Estimates from a network trained on simulations for real and hypothetical materials (not first-principles results)

1. Al1 Ca1 Mg30 O32 (P4/mmm): ML-DFT-r2SCAN K_0 161 GPa
2. a-Te–Si–La–W–O (11.1 at.% Te, 10.1 at.% Si, 6.2 at.% La, 5.2 at.% W and 67.4 at.% O): ML-r2SCAN+rVV10 (remark: a learned potential made the glass) energy of formation from the elements -2.38 eV atom⁻¹
3. monolayer BiOI on Td-WTe2: ML-r2SCAN+rVV10 with HSE06 band edges (remark: this method failed a lab check) n-type SBH -0.10 eV
4. Ce1 Cl1 Se1 (Pmmn): ML-DFT-r2SCAN K_0 28.6 GPa